Properties predicted by machine learning (not first-principles results):

monolayer indium monoselenide supported on iridium(111)
functional: ML-r²SCAN+rVV10
ideal work of separation (unrelaxed): 0.91 J m-2

monolayer tin diselenide supported on purple plague (111)
functional: ML-r²SCAN+rVV10
ideal work of separation (unrelaxed): 2.40 J m-2

monolayer lead iodide supported on rhenium(10-10)
functional: ML-r²SCAN+rVV10
ideal work of separation (unrelaxed): 0.66 J m-2

monolayer molybdenum disulfide supported on niobium diselenide
functional: ML-r²SCAN+rVV10
ideal work of separation (unrelaxed): 0.30 J m-2